A machine-learned model estimated all of the following values to approximate the stated functional; they are not calculations or measurements. Some random noise has been added.

Method: surrogate HSE06; property: pair binding strength (energy by which the neutral pair lies below its separate neutral constituents); structure: a complex of substitutional Te on the O site and the B-on-In substitution at nearest-neighbour separation in crystalline InGaZnO4, with Ga and Zn ordered in rows; value: 1.6 eV.
The predicted work of adhesion (energy per area to part the interface into relaxed surfaces, leaving the impurity where the energy is lower) for a film of Ru(0001) on X2 oxyorthosilicate-type Y2SiO5(-111) with C at 2/3 monolayer coverage at the interface (remark: not checked against measurements), using surrogate r2SCAN, is about 1.04 J/m2.
The defect-defect binding energy obtained with surrogate HSE06 for interstitial H adjacent to Cd substituting for Si in α-quartz SiO2 (remark: all defects neutral) is 5.7 eV.
The surrogate r2SCAN prediction for the segregation energy (dopant energy at the best interface site minus that inside the semiconductor) of a substitutional As atom at an interface site in the CuTe/Si(110) stack (remark: an idealized interface) is -1.2 eV.
With exchange and correlation described by surrogate r2SCAN+rVV10, the work of separation for the TiAl(101)/ZrO2(210) (polar orthorhombic hafnia structure) interface with Mn at a coverage of 0.56 ML (remark: this method failed a lab check: a work of adhesion's change between two substrates) is 1.7 J/m².
System: Cl at an interstitial site immediately neighbouring Ti at an interstitial site in zinc-blende GaP; functional: surrogate HSE06; neutral binding energy (referenced to the two isolated neutral defects, positive if pairing is favoured): 1.22 eV.
For the S_Si substitutional defect at the interface of SiGe(001) with an overlayer of amorphous SiO1.22N0.52 (remark: an idealized interface; a learned potential made the glass), the segregation energy per atom (most stable interface position minus a position inside the semiconductor) at the surrogate r2SCAN level of theory is about -2.00 eV.
Property: dopant segregation energy (positive if the dopant prefers the semiconductor interior to every interface site); system: Hf2Ni on Si(001) with the Fe_i defect at the interface (remark: an idealized interface); surrogate r2SCAN value: about -2.3 eV.
The surrogate r2SCAN number for the interfacial dopant segregation energy of a single Cl interstitial at the interface between Hf2Au and Si(110) (remark: an idealized interface) is about -4.11 eV.
